# Estimates from a network trained on simulations for real and hypothetical materials (not simulated directly)

## Cu2TlAlSe2Ba2 [#1]
ML-r²SCAN, averaged at 300 K, over all directions results
mean hole mass: 0.8 mₑ

## Mn2ZnSiSe5 [#12]
ML-r²SCAN+rVV10 results
hole mass: 1.0 m_e

## CsK3ZnBi2 [P63/mmc]
ML-r²SCAN+rVV10 results
hole mass: 1.6 m_e

## AcTeCl [#62]
ML-r²SCAN+rVV10 results
hole mass: 0.8 m_e

## BaZnOSe [#63]
ML-HSE06 with spin-orbit coupling where it matters, averaged at 300 K, over all directions results
mean hole mass in HSE06: 0.6 mₑ

## Sr15Mg9Si12Ge [Fdd2]
ML-r²SCAN results
hole mass: 1.2 m_e

## Rb2LiSrCl5 [#36]
ML-r²SCAN+rVV10 results
hole mass: 7 m_e

## Ag2CdGeSe2S2 [#1]
ML-HSE06 with spin-orbit coupling where it matters, averaged at 300 K, over all directions results
mean hole mass in HSE06: 0.8 mₑ

## Cs2Cd2AsBr3 [#115]
ML-r²SCAN+rVV10 results
hole mass: 0.8 m_e

## cuspidine (Ca4Si2O7F2)
ML-r²SCAN results
hole mass: 9 m_e

## SiCF [#12]
ML-r²SCAN results
hole mass: 1.1 m_e

## CoTiWO6 [P3c1]
ML-r²SCAN+U results
hole mass: 8 m_e

## RbK2BS3 [Fdd2]
ML-r²SCAN+rVV10 results
hole mass: 5 m_e

## C3H8N4O2S [P21/c]
ML-r²SCAN+rVV10 results
hole mass: 8 m_e

## NbBi5Ru2O15 [#4]
ML-r²SCAN+rVV10 results
hole mass: 5 m_e

## Al4SnPdO8 [P21]
ML-r²SCAN+U results
hole mass: 6 m_e

## Mg31ZnO32 [#221]
ML-r²SCAN results
hole mass: 3 m_e

## NiSbO(PO4) [#148]
ML-r²SCAN+U results
hole mass: 3.1 m_e

## Rb6Sr6Ag3Sb4As3 [#11]
ML-r²SCAN+rVV10 results
hole mass: 1.4 m_e

## NaNb3O8 [#14]
ML-r²SCAN, averaged at 300 K, over all directions results
mean hole mass: 7 mₑ

## Ga2Sn3PtO8 [#148]
ML-r²SCAN+rVV10 results
hole mass: 1.5 m_e

## K2Zn(TeO3)2 [#166]
ML-r²SCAN results
hole mass: 7 m_e

## Y12InBi3O24 [#1]
ML-r²SCAN+rVV10, averaged at 300 K results
mean hole mass: 4 mₑ

## Ba3Sb2 [Ia-3]
ML-r²SCAN+rVV10 results
hole mass: 4 m_e

## Cr3B7O13I [#1]
ML-r²SCAN+U results
hole mass: 18 m_e

## CeTl2Ag2Sb2SeS4 [C2/m]
ML-r²SCAN+rVV10 results
hole mass: 1.0 m_e

## Sc2MgGeP4 [#4]
ML-r²SCAN+rVV10 results
hole mass: 0.5 m_e

## CsLiCdS2 [#119]
ML-r²SCAN+rVV10 results
hole mass: 1.4 m_e

## Na4Ga3Si3O12F [#218]
ML-r²SCAN results
hole mass: 21 m_e

## InBi3S6 [#11]
ML-r²SCAN+rVV10 results
hole mass: 1.4 m_e

## AlCrGeO5 [#55]
ML-r²SCAN+U results
hole mass: 7 m_e

## Tb4N2Se3 [C2/m]
ML-r²SCAN, averaged at 300 K, over all directions results
mean hole mass: 0.7 mₑ